monoclinic Cr<sub>3</sub>Hf<sub>4</sub>N<sub>8</sub> [C2/m] / ML-DFT-r2SCAN / imaginary part of the interband dielectric function at 1.5 eV: 7.7
tetragonal Ga<sub>3</sub>InCo [I4mm] / ML-DFT-r2SCAN / imaginary part of the interband dielectric function at 1.5 eV: 32.3
orthorhombic Au<sub>3</sub>PtLa<sub>4</sub> [Pmm2] / ML-DFT-r2SCAN / imaginary part of the interband dielectric function at 1.5 eV: 17.8
Mg7Fe3Pd35Pt [P-43m] / ML-DFT-r2SCAN / imaginary part of the interband dielectric function at 1.5 eV: 28.0
tetragonal Ir<sub>6</sub>InY [P4/mmm] / ML-DFT-r2SCAN / imaginary part of the interband dielectric function at 1.5 eV: 42.4
Ba6La6Y3InSe14 [Cm] / ML-r2SCAN+rVV10 / imaginary part of the interband dielectric function at 1.5 eV: 3.37
Ba3Mo2O7 [I4/mmm] / ML-DFT-r2SCAN / imaginary part of the interband dielectric function at 1.5 eV: 2.08
tetragonal MgSc<sub>2</sub>YC [P4/mmm] / ML-DFT-r2SCAN / imaginary part of the interband dielectric function at 1.5 eV: 14.4
tetragonal AlWIr<sub>2</sub> [P4/mmm] / ML-DFT-r2SCAN / imaginary part of the interband dielectric function at 1.5 eV: 19.0
tetragonal YLa<sub>4</sub>Te<sub>5</sub> [I4/mmm] / ML-r2SCAN+rVV10 / imaginary part of the interband dielectric function at 1.5 eV: 3.20
RhAs [P63/mmc] / ML-DFT-r2SCAN / imaginary part of the interband dielectric function at 1.5 eV: 21.2
tetragonal Rh<sub>8</sub>Mn<sub>4</sub>Eu [I4/mmm] / ML-DFT-r2SCAN / imaginary part of the interband dielectric function at 1.5 eV: 36.7
Ca9Ta3Zn7Ni12O3 [Pm] / ML-DFT-r2SCAN / imaginary part of the interband dielectric function at 1.5 eV: 21.7
tetragonal In<sub>2</sub>AgNi<sub>9</sub> [P4/mmm] / ML-DFT-r2SCAN / imaginary part of the interband dielectric function at 1.5 eV: 26.8
monoclinic Ge<sub>5</sub>As<sub>4</sub>S [C2/m] / ML-DFT-r2SCAN / imaginary part of the interband dielectric function at 1.5 eV: 15.9
hexagonal Ag<sub>2</sub>Ga<sub>3</sub>CuSc<sub>3</sub> [P-62m] / ML-DFT-r2SCAN / imaginary part of the interband dielectric function at 1.5 eV: 29.5
tetragonal Pd<sub>2</sub>IrTi<sub>3</sub> [P4/mmm] / ML-DFT-r2SCAN / imaginary part of the interband dielectric function at 1.5 eV: 25.9
tetragonal Ni<sub>9</sub>CoGe<sub>2</sub> [P4/mmm] / ML-DFT-r2SCAN / imaginary part of the interband dielectric function at 1.5 eV: 45.3
trigonal Ca<sub>3</sub>VBi<sub>3</sub>PPd<sub>7</sub> [P-3m1] / ML-DFT-r2SCAN / imaginary part of the interband dielectric function at 1.5 eV: 20.9
tetragonal Pb<sub>2</sub>Hf<sub>7</sub>Y<sub>2</sub>Ca<sub>2</sub>N<sub>9</sub> [P4/mmm] / ML-DFT-r2SCAN / imaginary part of the interband dielectric function at 1.5 eV: 11.1
tetragonal Ga<sub>8</sub>Mn<sub>4</sub>Mg [I4/mmm] / ML-DFT-r2SCAN / imaginary part of the interband dielectric function at 1.5 eV: 31.1
cubic GaPdRuSc [F-43m] / ML-DFT-r2SCAN / imaginary part of the interband dielectric function at 1.5 eV: 23.1
Ca3Hf2TiSb6 [C2/m] / ML-DFT-r2SCAN / imaginary part of the interband dielectric function at 1.5 eV: 17.2
tetragonal Ag<sub>2</sub>SrGe<sub>2</sub> [P4/nmm] / ML-DFT-r2SCAN / imaginary part of the interband dielectric function at 1.5 eV: 13.6
tetragonal CaNb<sub>6</sub>Mg [P4/mmm] / ML-DFT-r2SCAN / imaginary part of the interband dielectric function at 1.5 eV: 31.7
hexagonal HfZrAsN [P-6m2] / ML-DFT-r2SCAN / imaginary part of the interband dielectric function at 1.5 eV: 25.6
monoclinic La<sub>6</sub>Se<sub>5</sub>S [C2/m] / ML-r2SCAN+rVV10 / imaginary part of the interband dielectric function at 1.5 eV: 2.55
rhombohedral Nb<sub>3</sub>ZnRh<sub>3</sub> [R-3m] / ML-DFT-r2SCAN / imaginary part of the interband dielectric function at 1.5 eV: 34.8
monoclinic GaZr<sub>8</sub>Ni<sub>2</sub> [C2/m] / ML-DFT-r2SCAN / imaginary part of the interband dielectric function at 1.5 eV: 32.4
monoclinic Zn<sub>5</sub>Pt<sub>2</sub>Rh<sub>5</sub> [C2/m] / ML-DFT-r2SCAN / imaginary part of the interband dielectric function at 1.5 eV: 30.7
tetragonal Mo<sub>3</sub>Cu<sub>5</sub> [P4/mmm] / ML-DFT-r2SCAN / imaginary part of the interband dielectric function at 1.5 eV: 34.3
monoclinic Bi<sub>4</sub>Pt<sub>3</sub> [C2/m] / ML-DFT-r2SCAN / imaginary part of the interband dielectric function at 1.5 eV: 31.7